# Surrogate-model predictions for known or invented materials (not first-principles results)

amorphous HfSiAlZrO<sub>x</sub> (Hf:Si:Al:Zr = 78:12:6:4) by ML-r2SCAN (remark: a learned potential made the glass) → static relative permittivity ε<sub>r</sub> 16.4
amorphous La–C–H (22 at.% La, 39 at.% C and 39 at.% H, 1.384 g/cc) by ML-r2SCAN (remark: a learned potential made the glass) → static relative permittivity ε<sub>r</sub> 12.7
amorphous Ta–As–Te–Se (24 at.% Ta, 32 at.% As, 12 at.% Te and 32 at.% Se) by ML-r2SCAN (remark: a learned potential made the glass) → static relative permittivity ε<sub>r</sub> 17.6
amorphous Sn<sub>0.46</sub>Si<sub>0.32</sub>In<sub>0.22</sub>O<sub>x</sub> by ML-r2SCAN (remark: a learned potential made the glass) → static relative permittivity ε<sub>r</sub> 11.0
amorphous Si-Al-Mg-La-O-N (cation ratio Si:Al:Mg:La = 64:18:11:7, N/(N+O) = 0.5) by ML-r2SCAN (remark: a learned potential made the glass) → static relative permittivity ε<sub>r</sub> 9.4
amorphous B38Y26Si18Ta18 oxide by ML-r2SCAN (remark: a learned potential made the glass) → static relative permittivity ε<sub>r</sub> 9.8
amorphous Hf<sub>0.59</sub>La<sub>0.25</sub>Si<sub>0.16</sub>O<sub>x</sub> by ML-r2SCAN (remark: a learned potential made the glass) → static relative permittivity ε<sub>r</sub> 17.7
amorphous Al-Zr-O-N (cation ratio Al:Zr = 73:27, N/(N+O) = 0.4) by ML-r2SCAN (remark: a learned potential made the glass) → static relative permittivity ε<sub>r</sub> 14.1
amorphous Hf–Bi–O–H (52 at.% Hf, 16 at.% Bi, 15 at.% O and 17 at.% H, 2.338 g/cc) by ML-r2SCAN (remark: a learned potential made the glass) → static relative permittivity ε<sub>r</sub> 18.1
amorphous Si<sub>0.59</sub>Sc<sub>0.26</sub>Y<sub>0.11</sub>B<sub>0.04</sub>O<sub>x</sub> by ML-r2SCAN (remark: a learned potential made the glass) → static relative permittivity ε<sub>r</sub> 8.0
amorphous P–Se–S (46 at.% P, 48 at.% Se and 6 at.% S) by ML-r2SCAN (remark: a learned potential made the glass) → static relative permittivity ε<sub>r</sub> 9.4
amorphous Hf<sub>0.59</sub>Nb<sub>0.25</sub>Sc<sub>0.09</sub>Zr<sub>0.07</sub>O<sub>x</sub> by ML-r2SCAN (remark: a learned potential made the glass) → static relative permittivity ε<sub>r</sub> 20.7
amorphous Ta36Zr34Al30 oxide by ML-r2SCAN (remark: a learned potential made the glass) → static relative permittivity ε<sub>r</sub> 17.0
amorphous Al–Sb–Te (17 at.% Al, 29 at.% Sb and 54 at.% Te) by ML-r2SCAN (remark: a learned potential made the glass) → static relative permittivity ε<sub>r</sub> 26.7
amorphous Zr<sub>0.57</sub>Al<sub>0.43</sub>O<sub>x</sub> by ML-r2SCAN (remark: a learned potential made the glass) → static relative permittivity ε<sub>r</sub> 17.4
amorphous Si-B-Mg-Al-O-N (cation ratio Si:B:Mg:Al = 43:28:19:10, N/(N+O) = 0.3) by ML-r2SCAN (remark: a learned potential made the glass) → static relative permittivity ε<sub>r</sub> 6.41
amorphous Ge–Te–Se (42 at.% Ge, 27 at.% Te and 31 at.% Se) by ML-r2SCAN (remark: a learned potential made the glass) → static relative permittivity ε<sub>r</sub> 20.5
amorphous Si75Fe25 oxynitride with 61% N by ML-r2SCAN (remark: a learned potential made the glass) → static relative permittivity ε<sub>r</sub> 8.6
amorphous Hf56Co28Ta16 oxide by ML-r2SCAN (remark: a learned potential made the glass) → static relative permittivity ε<sub>r</sub> 18.3
amorphous Ge–Sb–Se (20 at.% Ge, 53 at.% Sb and 27 at.% Se) by ML-r2SCAN (remark: a learned potential made the glass) → static relative permittivity ε<sub>r</sub> 33.6
amorphous Si-Zn-Ca-O-N (cation ratio Si:Zn:Ca = 54:28:18, N/(N+O) = 0.5) by ML-r2SCAN (remark: a learned potential made the glass) → static relative permittivity ε<sub>r</sub> 10.3
amorphous Si42Ti37Zr21 oxide by ML-r2SCAN (remark: a learned potential made the glass) → static relative permittivity ε<sub>r</sub> 11.9
amorphous Ga<sub>0.41</sub>La<sub>0.33</sub>Sn<sub>0.26</sub>O<sub>x</sub> by ML-r2SCAN (remark: a learned potential made the glass) → static relative permittivity ε<sub>r</sub> 16.5
amorphous Zr53Al33La14 oxide by ML-r2SCAN (remark: a learned potential made the glass) → static relative permittivity ε<sub>r</sub> 19.3
amorphous Ga86Zn14 oxide by ML-r2SCAN (remark: a learned potential made the glass) → static relative permittivity ε<sub>r</sub> 11.4
amorphous Zr-Y-Hf-O-N (cation ratio Zr:Y:Hf = 39:34:27, N/(N+O) = 0.8) by ML-r2SCAN (remark: a learned potential made the glass) → static relative permittivity ε<sub>r</sub> 25.5
amorphous Ge25Sb5S49Se21 by ML-r2SCAN (remark: a learned potential made the glass) → static relative permittivity ε<sub>r</sub> 7.21
amorphous Si–As–Se (47 at.% Si, 6 at.% As and 47 at.% Se) by ML-r2SCAN (remark: a learned potential made the glass) → static relative permittivity ε<sub>r</sub> 8.1
amorphous Nb<sub>0.42</sub>Ti<sub>0.42</sub>Ta<sub>0.16</sub>O<sub>x</sub> by ML-r2SCAN (remark: a learned potential made the glass) → static relative permittivity ε<sub>r</sub> 25.9
amorphous H28Si38N19C15 at 2.098 g/cm³ by ML-r2SCAN (remark: a learned potential made the glass) → static relative permittivity ε<sub>r</sub> 6.69
amorphous Ta<sub>0.4</sub>Ti<sub>0.38</sub>Si<sub>0.22</sub>O<sub>x</sub> by ML-r2SCAN (remark: a learned potential made the glass) → static relative permittivity ε<sub>r</sub> 15.8
amorphous Nb64La20Si9Ti7 oxide by ML-r2SCAN (remark: a learned potential made the glass) → static relative permittivity ε<sub>r</sub> 21.2